Machine-learning estimates, not calculations

3C-SiC, B-Fe pair (B_{C}–Fe_{C})
functional: estimated HSE06
binding energy Eb (B_{C}⁻ + Fe_{C}⁰ ⇌ (B_{C}-Fe_{C})⁻, positive if bound): 0.27 eV

alpha-quartz SiO2, Na-S pair (Na_{Si}–S_{O})
functional: ML-estimated HSE06
binding energy Eb (Na_{Si}⁻ + S_{O}⁰ ⇌ (Na_{Si}-S_{O})⁻, positive if bound): 4.19 eV